Crystal, Space group, Theory, Remark, Result
BiTaO₄ (bismuth tantalum oxide), C222₁, ML-r2SCAN, -, bulk modulus 86 GPa
amorphous SiO2/HfO2 with an oxide layer of 75% Tb and 25% Ca, -, ML-r2SCAN, a learned potential made the glass; this method failed a lab check; the HfO2 is largely crystalline, threshold shift -0.56 V
intermetallic Nb₃Co₂Ag₃, Pm, ML-r2SCAN, -, shear modulus 46 GPa
Sr(001)/ZrSiO₄(100) interface, -, ML-r2SCAN+rVV10 with HSE06 band edges, -, electron barrier 1.1 eV
Ta2CoB2, P4/mbm, ML-r2SCAN, -, plasma frequency 3.1 eV
MoRuP (molybdenum ruthenium phosphide), P6̄2m, ML-r2SCAN, -, mean linear thermal expansion at 300 K 7 ppm/K
SrGaNbO₅ (strontium gallium niobium oxide), C2/c, ML-r2SCAN, -, formation energy -2.8 eV per atom
intermetallic BaSr₃Cu₃₆Ni₁₂, C2/m, ML-r2SCAN, -, shear modulus 46 GPa